This document contains no calculations or measurements, only machine-learned estimates of what each named method would give. Some random noise has been added.

In ML-r2SCAN, the interface segregation energy (referenced to the dopant inside the semiconductor, negative if the best interface site attracts it) associated with the Ag interstitial at the junction of MgGa2 and Si(111) (remark: an idealized interface) is -3.1 eV.
With ML-r2SCAN+rVV10, the work of separation (relaxed separated slabs minus the joined interface, per unit area, with the impurity on its preferred side) for In(101) in contact with sinoite-type Si2N2O(010) across an interface containing C at a coverage of 0.33 ML (remark: this method failed its lab check) is 1.39 J/m².
Modelling interstitial Zr where CaGe meets Si(001) (remark: an idealized interface) with ML-r2SCAN, one finds that the segregation energy (negative when the best interface site is more stable than a site inside the semiconductor) is -1.10 eV.
The relaxed work of separation for the Ta(110)/In2O3(110) (bixbyite structure) interface with 2.8 atoms of F per square nanometre (remark: this method failed a lab check: a work of adhesion's change between two substrates), according to ML-r2SCAN+rVV10, is about 2.9 J/m2.
What does ML-r2SCAN+rVV10 give for the work of separation (relaxed separated slabs minus the joined interface, per unit area, with the impurity on its preferred side) of the interface between Ir(001) and corundum-type Al2O3(0001) containing a sheet density of 1.0e15 S atoms per cm² (remark: this method failed a lab check: a work of adhesion's change between two substrates)? about 0.7 J/m2.
As for the Ru_Si substitutional defect next to an extra W atom between lattice sites in Si (Fd-3m) (remark: all defects neutral), the binding energy with ML-HSE06 comes out at 2.0 eV.
In this work, the work of separation (relaxed, with the impurity staying on whichever surface gives the lower energy) for the interface between Pd(111) and HfO2(101) (tetragonal zirconia structure) containing 1/4 ML of Mn (remark: not checked against measurements) at the ML-r2SCAN level is about 1.3 J/m².
